{"formula": "Aea2 Si₂CN₄(100)/P6₃mc AlN(0001)B stack, lattice match 3", "xc": "ML-r2SCAN+rVV10", "remark": "this method failed a lab check", "work of separation W_sep [J/m²]": 2.58}
{"formula": "orthorhombic Co₂PdCaO₆", "sg": "Cmmm", "xc": "ML-HSE06 hybrid DFT", "predicted band-gap energy [eV]": 0.80}